Estimates, from a fitted model

Columns: ML-estimated linear expansion coefficient [10⁻⁶/K]; ML-estimated highest optical phonon frequency [cm⁻¹]; ML-estimated room-temperature thermal conductivity [W/m·K]
Mn2Ga2O7 | 7.2 731 5.2
Re0.75Be0.25 | 6.1 400 39
CrAg0.95Cu0.05Se2 | 10.0 274 0.50
Bi2Ti7 | 11.3 287 5.3
Ti3Si0.3Ge0.7C2 | 9.0 680 33
N11H7 | 40.9 3689 2.9
Mo7MnYb3Cs3O28 | 10.0 989 2.3
IrSrCO4 | 13.8 1531 2.7